Machine-learning estimates for real and hypothetical materials:

nickel gallium fluoride (NiGaF6) (R-3) | ML-r2SCAN+U shifted to the HSE06 gap | onset of direct absorption at 10 per μm 3.59 eV
Se2Ca2HfO4S2 (I4/mmm) | ML-r2SCAN shifted to the HSE06 gap | onset of direct absorption at 10 per μm 3.42 eV
Sr5Sb2O2 (Fmmm) | ML-r2SCAN+rVV10 shifted to the HSE06 gap | onset of direct absorption at 10 per μm 2.35 eV
Cs3RbP12Se8O48 (Pna21) | ML-r2SCAN shifted to the HSE06 gap | onset of direct absorption at 10 per μm 5.75 eV
rubidium calcium cadmium antimonide (Rb2CaCdSb2) (Ibam) | ML-r2SCAN+rVV10 shifted to the HSE06 gap | onset of direct absorption at 10 per μm 2.27 eV
cesium potassium fluoride (CsK4F5) (Immm) | ML-r2SCAN+rVV10 shifted to the HSE06 gap | onset of direct absorption at 10 per μm 8.81 eV
K2LiVCl6 (C2/m) | ML-r2SCAN+U shifted to the HSE06 gap | onset of direct absorption at 10 per μm 4.40 eV
K2AsF7 (C2/c) | ML-r2SCAN shifted to the HSE06 gap | onset of direct absorption at 10 per μm 8.31 eV